Machine-learning estimates, not calculations

We ran surrogate r2SCAN+rVV10 on an orthorhombic Ag₂BaSnSe₄(010)/orthorhombic barium zinc fluoride (110) stack and found that its work per unit area to separate the interface into two free surfaces is 0.46 J m-2.
When a tetragonal iron palladium (001)/hexagonal manganese arsenide (101̄0) stack is calculated with surrogate r2SCAN+rVV10, the work per unit area to separate the interface into two free surfaces is 2.99 J m-2.
We ran surrogate r2SCAN+rVV10 on an antiperovskite Ti₃AlC(100)/cubic lead telluride (100) stack (remark: this method failed a lab check: work of separation) and found that its work per unit area to separate the interface into two free surfaces is 1.55 J m-2.
We ran surrogate r2SCAN+rVV10 on a tetragonal copper(I) sulfide (101)/tetragonal lead titanate (100) stack and found that its work per unit area to separate the interface into two free surfaces is 0.58 J m-2.
We ran surrogate r2SCAN+rVV10 on an α-Al(111)/face-centered cubic silver(110) stack and found that its work per unit area to separate the interface into two free surfaces is 1.84 J m-2.
When a hexagonal thulium(101̄0)/tetragonal HfSiS(001) stack is calculated with surrogate r2SCAN+rVV10, the work per unit area to separate the interface into two free surfaces is 1.97 J m-2.
When a L12 NbIr₃(100)/orthorhombic Nb₂B₃(111) stack is calculated with surrogate r2SCAN+rVV10, the work per unit area to separate the interface into two free surfaces is 4.6 J m-2.
We ran surrogate r2SCAN+rVV10 on an orthorhombic Ag₃Sn(100)/cubic LaMg(110) stack and found that its work per unit area to separate the interface into two free surfaces is 1.94 J m-2.
When Cmcm TiSi2(021) on P63/mmc Co(0001) is calculated with surrogate r2SCAN+rVV10, the work per unit area to separate the interface into two free surfaces is 3.68 J m-2.
When a tetragonal pentatantalum trisilicide (110)/monoclinic Ta₂Se₃(101̄) stack is calculated with surrogate r2SCAN+rVV10, the work per unit area to separate the interface into two free surfaces is 1.81 J m-2.
We ran surrogate r2SCAN+rVV10 on Fm-3m Ac(100) on P63/mmc Ru2B3(10-12) and found that its work per unit area to separate the interface into two free surfaces is 3.23 J m-2.
We ran surrogate r2SCAN+rVV10 on a trigonal MgO₂H₂(0001)/scheelite-type SrZnF₄(101) stack and found that its work per unit area to separate the interface into two free surfaces is 0.65 J m-2.
When Pm-3m CuAu3(111) on P6/mmm BaAg5(0001) is calculated with surrogate r2SCAN+rVV10, the work per unit area to separate the interface into two free surfaces is 2.35 J m-2.
We ran surrogate r2SCAN+rVV10 on the copper(111)/germanium dioxide (101) (rutile type) interface (remark: this method failed a lab check: a work of adhesion's change between two substrates) and found that its reversible work per unit area to separate the interface into two free surfaces is 1.59 J m-2.
We ran surrogate r2SCAN+rVV10 on CoAl(110) on Ti2N(101) (anti-rutile structure) (remark: this method has passed no lab check, and failed one on pairs that react) and found that its reversible work per unit area to separate the interface into two free surfaces is 3.11 J m-2.
When a cubic magnesium aluminate (110)/spinel cobalt(II,III) oxide (110) stack is calculated with surrogate r2SCAN+rVV10, the work per unit area to separate the interface into two free surfaces is 3.18 J m-2.